## Sr0.5Ca0.5HfO3/PbZrO3 heterojunction on a (001) NdScO3 substrate
an ML model of a dielectric-dependent hybrid+SOC results
remark: this method failed a lab check
conduction band discontinuity ΔEc (positive if higher in PbZrO3): -1.88 eV

## β-In0.5Ga1.5O3/β-Al1.25In0.25Ga0.5O3 heterojunction on a (010) β-Al0.25Ga1.75O3 substrate
an ML model of a dielectric-dependent hybrid+SOC results
remark: this method failed a lab check
conduction band discontinuity ΔEc (positive if higher in β-Al1.25In0.25Ga0.5O3): 1.28 eV

## La0.5Y0.5Al0.5In0.5O3/KNbO3 heterojunction on a (001) Ca0.5Pb0.5ZrO3 substrate
an ML model of a dielectric-dependent hybrid+SOC results
remark: this method failed a lab check
conduction band discontinuity ΔEc (positive if higher in KNbO3): -2.94 eV

## YGaO3/KTa0.5Nb0.5O3 heterojunction on a (001) NaTa0.25Nb0.75O3 substrate
an ML model of a dielectric-dependent hybrid+SOC results
remark: this method failed a lab check
conduction band discontinuity ΔEc (positive if higher in KTa0.5Nb0.5O3): -2.57 eV

## BaTi0.75Ge0.25O3/KTa0.75Nb0.25O3 heterojunction on a (001) KTa0.75Nb0.25O3 substrate
an ML model of a dielectric-dependent hybrid+SOC results
remark: this method failed a lab check
conduction band discontinuity ΔEc (positive if higher in KTa0.75Nb0.25O3): -0.09 eV

## BaSnO3/PbTiO3 heterojunction on a (001) LaGaO3 substrate
an ML model of a dielectric-dependent hybrid+SOC results
remark: this method failed a lab check
conduction band discontinuity ΔEc (positive if higher in PbTiO3): 0.34 eV

## Ba0.5Ca0.5ZrO3/La0.5Bi0.5InO3 heterojunction on a (001) SrTiO3 substrate
an ML model of a dielectric-dependent hybrid+SOC results
remark: this method failed a lab check
conduction band discontinuity ΔEc (positive if higher in La0.5Bi0.5InO3): -0.28 eV

## NaTa0.5Nb0.5O3/PbTiO3 heterojunction on a (001) Ba0.5Pb0.5Hf0.25Ti0.75O3 substrate
an ML model of a dielectric-dependent hybrid+SOC results
remark: this method failed a lab check
conduction band discontinuity ΔEc (positive if higher in PbTiO3): -0.08 eV

## AgNb0.75Sb0.25O3/KNbO3 heterojunction on a (001) PrBiO3 substrate
an ML model of a dielectric-dependent hybrid+SOC results
remark: this method failed a lab check
conduction band discontinuity ΔEc (positive if higher in KNbO3): -0.09 eV

## AgNbO3/AgTa0.25Nb0.75O3 on SrHf0.25Ti0.75O3(001)
an ML model of a dielectric-dependent hybrid+SOC results
remark: this method failed a lab check
conduction band discontinuity ΔEc (positive if higher in AgTa0.25Nb0.75O3): 0.10 eV

## LaAl0.5In0.5O3/NaSbO3 heterojunction on a (001) GdScO3 substrate
an ML model of a dielectric-dependent hybrid+SOC results
remark: this method failed a lab check
conduction band discontinuity ΔEc (positive if higher in NaSbO3): -3.86 eV

## La0.5Bi0.5ScO3/La0.5Y0.5Al0.25Lu0.75O3 on SrHf0.25Ti0.75O3(001)
an ML model of a dielectric-dependent hybrid+SOC results
remark: this method failed a lab check
conduction band discontinuity ΔEc (positive if higher in La0.5Y0.5Al0.25Lu0.75O3): 2.40 eV

## PbZr0.25Sn0.75O3/PbZrO3 heterojunction on a (001) PbHfO3 substrate
an ML model of a dielectric-dependent hybrid+SOC results
remark: this method failed a lab check
conduction band discontinuity ΔEc (positive if higher in PbZrO3): 0.22 eV

## β-Al0.5Ga1.5O3/β-Al0.5In0.25Ga1.25O3 heterojunction on a (−201) β-Al1.25In0.25Ga0.5O3 substrate
an ML model of a dielectric-dependent hybrid+SOC results
remark: this method failed a lab check
conduction band discontinuity ΔEc (positive if higher in β-Al0.5In0.25Ga1.25O3): -0.08 eV

## β-Al1.5In0.25Ga0.25O3/β-Al1.25Ga0.75O3 on β-Al0.75Ga1.25O3(010)
an ML model of a dielectric-dependent hybrid+SOC results
remark: this method failed a lab check
conduction band discontinuity ΔEc (positive if higher in β-Al1.25Ga0.75O3): 0.39 eV

## La0.5Bi0.5Al0.5Sc0.5O3/KTa0.75Nb0.25O3 heterojunction on a (001) SrTi0.75Ge0.25O3 substrate
an ML model of a dielectric-dependent hybrid+SOC results
remark: this method failed a lab check
conduction band discontinuity ΔEc (positive if higher in KTa0.75Nb0.25O3): -1.24 eV

## β-Al0.75Ga1.25O3/β-Al1.25Sc0.5Y0.25O3 on β-Ga2O3(010)
an ML model of a dielectric-dependent hybrid+SOC results
remark: this method failed a lab check
conduction band discontinuity ΔEc (positive if higher in β-Al1.25Sc0.5Y0.25O3): 1.08 eV

## PbSn0.5Ti0.5O3/Sr0.5Ca0.5ZrO3 heterojunction on a (001) K0.5Ag0.5Ta0.25Nb0.75O3 substrate
an ML model of a dielectric-dependent hybrid+SOC results
remark: this method failed a lab check
conduction band discontinuity ΔEc (positive if higher in Sr0.5Ca0.5ZrO3): 1.64 eV

## SrHf0.25Ti0.75O3/KTa0.5Nb0.5O3 heterojunction on a (001) K0.5Na0.5NbO3 substrate
an ML model of a dielectric-dependent hybrid+SOC results
remark: this method failed a lab check
conduction band discontinuity ΔEc (positive if higher in KTa0.5Nb0.5O3): -0.47 eV

## PbHf0.75Ge0.25O3/LaAl0.5In0.5O3 heterojunction on a (001) KTaO3 substrate
an ML model of a dielectric-dependent hybrid+SOC results
remark: this method failed a lab check
conduction band discontinuity ΔEc (positive if higher in LaAl0.5In0.5O3): 2.30 eV

## Sr0.5Pb0.5Zr0.75Ti0.25O3/K0.5Ag0.5Ta0.25Nb0.75O3 heterojunction on a (001) NdScO3 substrate
an ML model of a dielectric-dependent hybrid+SOC results
remark: this method failed a lab check
conduction band discontinuity ΔEc (positive if higher in K0.5Ag0.5Ta0.25Nb0.75O3): -1.31 eV

## β-Al0.5Ga1.5O3/β-Al0.5In0.25Ga1.25O3 on β-AlGaO3(001)
an ML model of a dielectric-dependent hybrid+SOC results
remark: this method failed a lab check
conduction band discontinuity ΔEc (positive if higher in β-Al0.5In0.25Ga1.25O3): -0.27 eV

## PbHfO3/BiSc0.25In0.75O3 heterojunction on a (001) KTaO3 substrate
an ML model of a dielectric-dependent hybrid+SOC results
remark: this method failed a lab check
conduction band discontinuity ΔEc (positive if higher in BiSc0.25In0.75O3): 0.71 eV

## β-Al1.5In0.25Ga0.25O3/β-Al1.25In0.5Ga0.25O3 heterojunction on a (001) β-In0.5Ga1.5O3 substrate
an ML model of a dielectric-dependent hybrid+SOC results
remark: this method failed a lab check
conduction band discontinuity ΔEc (positive if higher in β-Al1.25In0.5Ga0.25O3): -0.32 eV

## K0.5Na0.5TaO3/Sr0.5Pb0.5TiO3 on LaScO3(001)
an ML model of a dielectric-dependent hybrid+SOC results
remark: this method failed a lab check
conduction band discontinuity ΔEc (positive if higher in Sr0.5Pb0.5TiO3): -0.20 eV

## β-Al0.25Ga1.75O3/β-Al1.25In0.25Ga0.5O3 heterojunction on a (010) β-Al0.5In0.25Ga1.25O3 substrate
an ML model of a dielectric-dependent hybrid+SOC results
remark: this method failed a lab check
conduction band discontinuity ΔEc (positive if higher in β-Al1.25In0.25Ga0.5O3): 0.50 eV

## KNb0.5Sb0.5O3/K0.5Na0.5SbO3 heterojunction on a (001) CaZrO3 substrate
an ML model of a dielectric-dependent hybrid+SOC results
remark: this method failed a lab check
conduction band discontinuity ΔEc (positive if higher in K0.5Na0.5SbO3): -2.40 eV

## PbZr0.25Sn0.75O3/LaScO3 heterojunction on a (001) PbHfO3 substrate
an ML model of a dielectric-dependent hybrid+SOC results
remark: this method failed a lab check
conduction band discontinuity ΔEc (positive if higher in LaScO3): 1.99 eV

## Ba0.5Sr0.5HfO3/LaYO3 heterojunction on a (001) Sr0.5Pb0.5HfO3 substrate
an ML model of a dielectric-dependent hybrid+SOC results
remark: this method failed a lab check
conduction band discontinuity ΔEc (positive if higher in LaYO3): 1.29 eV

## SrZr0.75Sn0.25O3/Sr0.5Pb0.5Hf0.5Ti0.5O3 heterojunction on a (001) Ba0.5Pb0.5TiO3 substrate
an ML model of a dielectric-dependent hybrid+SOC results
remark: this method failed a lab check
conduction band discontinuity ΔEc (positive if higher in Sr0.5Pb0.5Hf0.5Ti0.5O3): -1.49 eV

## NaTa0.25Sb0.75O3/LaAl0.5In0.5O3 heterojunction on a (001) KTaO3 substrate
an ML model of a dielectric-dependent hybrid+SOC results
remark: this method failed a lab check
conduction band discontinuity ΔEc (positive if higher in LaAl0.5In0.5O3): 3.03 eV

## La0.5Y0.5ScO3/SrTiO3 heterojunction on a (001) NdGaO3 substrate
an ML model of a dielectric-dependent hybrid+SOC results
remark: this method failed a lab check
conduction band discontinuity ΔEc (positive if higher in SrTiO3): -2.69 eV